* LaUO2Cl2 [P4mm]: ML-r²SCAN+U effective mass of electrons 1.1 m_e
* I41/amd ScPO4(110) on I-42d MgGeAs2(001): ML-r²SCAN+rVV10 with HSE06 band edges valence band offset ΔE_v (positive if lower in MgGeAs2) -4.4 eV
* RbLi2SbS4 [I-42m]: ML-r²SCAN and r²SCAN+rVV10 static k value 7
* Mg4Ta2O9 [P-3c1]: an ML model of a calculation of effective masses (r²SCAN on HSE06's structure, without spin-orbit coupling) average hole effective mass 3 m_e
* amorphous As15Ga17Ge14Te30S24: ML-r²SCAN+D3 (remark: a learned potential made the glass) energy of formation -0.2 eV/atom
* TaRu on Ga2AsSb(001): ML-r²SCAN with HSE06 band edges (remark: this method failed a lab check) electron Schottky barrier 0.1 eV
* tricobalt phosphide (Co3P) [I-4], V_P^{0}, P-rich: ML-r2SCAN energy of formation 2.7 eV
* Eu2Hf7N11 [C2/m], (001) surface plane: ML-r2SCAN workfunction 3.1 eV